Neural-network predictions (not calculations)

[ML-r²SCAN] BaSm₂MnHSbS₂F₂ (R3m), (011̄2) facet (remark: 4f levels left out): E_vac − E_VBM = 3.88 eV
[ML-r²SCAN with hybrid band edges] amorphous Al₀.₆Si₀.₄O₁.₇/GaSb heterojunction (remark: a learned potential made the glass; this method failed a lab check): conduction-edge offset (insulator minus the semiconductor) = 3.13 eV
[ML-r²SCAN] Re₁₆Bi₉Sb₃ (R3̄): estimated bandgap energy = 0.00 eV
[ML-r²SCAN with HSE06 band edges] 4H-SiC(0001)–Ca interface (remark: this method failed a lab check): φBn = 1.23 eV
[ML-r²SCAN+rVV10 with HSE06 band edges] BaGeO₃(001) [P2₁2₁2₁] covered by KErTe₂(101̄4) [R3̄m], lattice match 2 (remark: 4f levels left out): valence band discontinuity ΔEv (positive if higher in the film) = 3.46 eV
[ML-r²SCAN+rVV10 with HSE06 band edges] WN(101̄0) [P6̄m2]/BiVO₄(010) [Pbcn] stack (remark: this method failed a lab check): φBn = 0.43 eV
[ML-r²SCAN] Mn₄Po₃ (P4₂/m): formation enthalpy = -0.19 eV per atom
[ML-r²SCAN] amorphous W66Zn34 (remark: a learned potential made the glass): mass density = 15.50 g cm⁻³
[ML-r²SCAN] amorphous Sc53Si47 oxide (remark: a learned potential made the glass): estimated band gap Eg including band-tail states = 4.27 eV
[ML-r²SCAN+rVV10] NiS(022̄1) [R3m]/BaSiO₃(001) [P2₁2₁2₁] interface (remark: this method failed a lab check): work of separation W_sep = 0.65 J m⁻²
[ML-r²SCAN with hybrid band edges] amorphous Ta₀.₈Mg₀.₂O₂.₂/3C-SiC heterojunction (remark: a learned potential made the glass; this method failed a lab check): conduction-edge offset (insulator minus the semiconductor) = 1.61 eV
[ML-r²SCAN+rVV10] Ca2InGaO5 (Cmc21): isotopically pure average lattice thermal conductivity at 300 K (r2SCAN, BTE) = 5.1 W/(m K)
[ML-HSE06 on a learned potential's paths] KCd2GaS4 (Pmn21), K migration by the interstitial mechanism, charge: 1, path: the easiest: diffusion barrier = 0.28 eV
[ML-r²SCAN+rVV10 with HSE06 band edges] AgBi₂S₃Cl (P2₁/m), substitutional F impurity at the S site (remark: further charges may be stable): (+1/0) donor level above the valence band = 1.43 eV
[ML-r²SCAN] CaPd2Ga2 (P4/nmm): K0 = 95 GPa
[ML-r²SCAN] Y₂O₂(CN₂) (P3̄m1): isotopically pure average lattice thermal conductivity at 300 K (r2SCAN, BTE) = 10.1 W/(m K)